Surrogate-model predictions

Formula; Symmetry; System; Method; Result
CuAu-type In0.5Ga0.5As; -; defect pair of a B-on-In substitution and a Ba-on-Ga substitution (B_In–Ba_Ga), modeled as an ordered alloy; ML-hybrid DFT (HSE06); binding energy ((B_In–Ba_Ga) (q = -1) from B_In (q = 0) + Ba_Ga (q = -1), energy released on pairing) 0.55 eV
monoclinic hafnium(IV) oxide; -; defect pair of a P-on-Hf substitution and an O-site vacancy (P_Hf–V_O); ML-hybrid DFT (HSE06); binding energy ((P_Hf–V_O) (q = -1) from P_Hf (q = -1) + V_O (q = 0), energy released on pairing) 1.23 eV
zinc-blende gallium monoarsenide; -; defect pair of a La-on-Ga substitution and a H interstitial defect (La_Ga–H_i); ML-estimated hybrid DFT (HSE06); binding energy ((La_Ga–H_i) (q = +1) from La_Ga (q = 0) + H_i (q = +1), energy released on pairing) 0.36 eV
ordered Hf0.5Zr0.5O2; Pc, #7; defect pair of a Cd-on-Hf substitution and a W-on-Zr substitution (Cd_Hf–W_Zr), modeled as an ordered alloy; estimated hybrid DFT (HSE06); binding energy (Fermi energy at mid-gap, energy released on pairing) 1.01 eV
bixbyite In2O3; Ia-3; Be on In's site next to W on In's site; surrogate hybrid DFT (HSE06); binding energy ((Be_In–W_In) (q = +2) from Be_In (q = -1) + W_In (q = +3), energy released on pairing) 1.45 eV
diamond cubic elemental silicon; -; defect pair of Bi on a lattice site and a Na interstitial defect (Bi_Si–Na_i); ML-hybrid DFT (HSE06); binding energy ((Bi_Si–Na_i) (q = 0) from Bi_Si (q = 0) + Na_i (q = +1) + e⁻, energy released on pairing) 0.18 eV
wurtzite AlN; P63mc; Sr on Al's site next to interstitial Na; surrogate hybrid DFT (HSE06); binding energy ((Sr_Al–Na_i) (q = 0) from Sr_Al (q = -1) + Na_i (q = +1), energy released on pairing) 0.84 eV
cubic yttrium sesquioxide; -; defect pair of a Be interstitial defect and a H interstitial defect (Be_i–H_i); estimated hybrid DFT (HSE06); binding energy (neutral defects, energy released on pairing) 2.64 eV
zinc-blende SiGe; F-43m; B on Si's site next to P on Ge's site, an ordered alloy; estimated hybrid DFT (HSE06); binding energy (neutral defects, energy released on pairing) 1.4 eV
wurtzite zinc monoxide; P6_3mc, #186; defect pair of an Ag-on-Zn substitution and a Ba-on-Zn substitution (Ag_Zn–Ba_Zn); estimated hybrid DFT (HSE06); binding energy ((Ag_Zn–Ba_Zn) (q = 0) from Ag_Zn (q = 0) + Ba_Zn (q = 0), energy released on pairing) 0.15 eV
wurtzite gallium mononitride; -; defect pair of a S-on-N substitution and a Li interstitial defect (S_N–Li_i); estimated hybrid DFT (HSE06); binding energy (Fermi energy at the conduction band edge, energy released on pairing) -0.42 eV
rhombohedral lanthanum aluminium oxide; R-3c, #167; defect pair of a P-on-La substitution and a Sn-on-Al substitution (P_La–Sn_Al); ML-hybrid DFT (HSE06); binding energy ((P_La–Sn_Al) (q = -3) from P_La (q = -3) + Sn_Al (q = 0), energy released on pairing) 1.21 eV
alpha-quartz SiO2; P3221; Be on Si's site next to C on Si's site; surrogate hybrid DFT (HSE06); binding energy (Fermi energy at mid-gap, energy released on pairing) 0.34 eV
monoclinic gallium sesquioxide; -; defect pair of a Ni-on-Ga substitution and a Re-on-Ga substitution (Ni_Ga–Re_Ga); estimated hybrid DFT (HSE06); binding energy ((Ni_Ga–Re_Ga) (q = 0) from Ni_Ga (q = -1) + Re_Ga (q = +1), energy released on pairing) 0.46 eV
α-Al2O3; R-3c; Fe on Al's site next to S on O's site; ML-hybrid DFT (HSE06); binding energy ((Fe_Al–S_O) (q = +2) from Fe_Al (q = 0) + S_O (q = +2), energy released on pairing) 0.94 eV
3C-carborundum; F-43m, #216; defect pair of a Be interstitial defect and a Cl interstitial defect (Be_i–Cl_i); ML-hybrid DFT (HSE06); binding energy (Fermi energy at the conduction band edge, energy released on pairing) 1.55 eV
baddeleyite (zirconium(IV) oxide); -; defect pair of a Cu interstitial defect and an O interstitial (Cu_i–O_i); ML-hybrid DFT (HSE06); binding energy ((Cu_i–O_i) (q = +2) from Cu_i (q = +2) + O_i (q = 0), energy released on pairing) 0.22 eV
InGaZnO4 (indium gallium zinc oxide); P2/m, #10; defect pair of a Mg-on-In substitution and a P-on-In substitution (Mg_In–P_In), modeled as an ordered alloy; ML-estimated hybrid DFT (HSE06); binding energy ((Mg_In–P_In) (q = +2) from Mg_In (q = 0) + P_In (q = +2), energy released on pairing) 0.4 eV
BN (boron nitride); F-43m, #216; defect pair of a C-on-B substitution and a Ge-on-B substitution (C_B–Ge_B); estimated hybrid DFT (HSE06); binding energy ((C_B–Ge_B) (q = -2) from C_B (q = -1) + Ge_B (q = -1), energy released on pairing) 1.23 eV
zinc-blende aluminium arsenide; -; defect pair of a N-on-As substitution and a Te-on-As substitution (N_As–Te_As); ML-hybrid DFT (HSE06); binding energy (neutral defects, energy released on pairing) 0.13 eV
zinc-blende InP; F-43m; N on P's site next to Si on In's site; ML-hybrid DFT (HSE06); binding energy (neutral defects, energy released on pairing) -0.09 eV
cubic diamond (carbon); -; defect pair of P on a lattice site and a Mn interstitial defect (P_C–Mn_i); estimated hybrid DFT (HSE06); binding energy (Fermi energy at the valence band edge, energy released on pairing) -1.82 eV
sinoite (disilicon dinitride oxide); -; defect pair of a Na-on-Si substitution and a Nb-on-Si substitution (Na_Si–Nb_Si); ML-estimated hybrid DFT (HSE06); binding energy ((Na_Si–Nb_Si) (q = -4) from Na_Si (q = -3) + Nb_Si (q = -1), energy released on pairing) -1.24 eV
diamond-cubic germanium; Fd-3m, #227; defect pair of C on a lattice site and Zn on a lattice site (C_Ge–Zn_Ge); ML-predicted hybrid DFT (HSE06); binding energy (Fermi energy at mid-gap, energy released on pairing) 0.4 eV
zinc-blende ZnS; -; defect pair of a Cl-on-S substitution and a Ni-on-Zn substitution (Cl_S–Ni_Zn); estimated hybrid DFT (HSE06); binding energy (neutral defects, energy released on pairing) 1.87 eV
2H-tungsten(IV) selenide; P6_3/mmc, #194; defect pair of a C-on-Se substitution and a Ta-on-W substitution (C_Se–Ta_W); ML-estimated hybrid DFT (HSE06); binding energy (neutral defects, energy released on pairing) 0.02 eV
cubic scandium sesquioxide; Ia-3, #206; defect pair of an As-on-O substitution and an Y-on-Sc substitution (As_O–Y_Sc); ML-estimated hybrid DFT (HSE06); binding energy ((As_O–Y_Sc) (q = 0) from As_O (q = 0) + Y_Sc (q = 0), energy released on pairing) 0.15 eV
rutile tin(IV) oxide; -; defect pair of a F-on-O substitution and a W-on-Sn substitution (F_O–W_Sn); ML-estimated hybrid DFT (HSE06); binding energy ((F_O–W_Sn) (q = +3) from F_O (q = +1) + W_Sn (q = +2), energy released on pairing) -0.74 eV
rock-salt magnesium monoxide; -; defect pair of a Sc-on-Mg substitution and an Y-on-Mg substitution (Sc_Mg–Y_Mg); ML-predicted hybrid DFT (HSE06); binding energy (neutral defects, energy released on pairing) 0.6 eV
zircon (ZrSiO4); -; defect pair of a Li-on-Zr substitution and a P-on-Si substitution (Li_Zr–P_Si); ML-estimated hybrid DFT (HSE06); binding energy (Fermi energy at mid-gap, energy released on pairing) 1.23 eV
zinc-blende cadmium(II) telluride; F-43m, #216; defect pair of a Br-on-Te substitution and a Nb-on-Cd substitution (Br_Te–Nb_Cd); ML-estimated hybrid DFT (HSE06); binding energy ((Br_Te–Nb_Cd) (q = +1) from Br_Te (q = +1) + Nb_Cd (q = 0), energy released on pairing) 0.23 eV
rutile (titanium(IV) oxide); -; defect pair of a Ni-on-Ti substitution and a Sn-on-Ti substitution (Ni_Ti–Sn_Ti); estimated hybrid DFT (HSE06); binding energy ((Ni_Ti–Sn_Ti) (q = -2) from Ni_Ti (q = -2) + Sn_Ti (q = 0), energy released on pairing) -0.05 eV